Values estimated by a neural network for possibly hypothetical materials:

With ML-r²SCAN+rVV10 with HSE06 band edges, we obtain for Sn incorporated on the In sublattice (Sn_In) in CdIn2Te4 [I-4] (remark: further charges may be stable) a (+/0) level relative to the valence band maximum of 1.2 eV.
Calculations on the (112) surface of ZrIn3N [P4/mmm] with ML-r2SCAN meta-GGA yield an E_surf of 0.5 J/m2.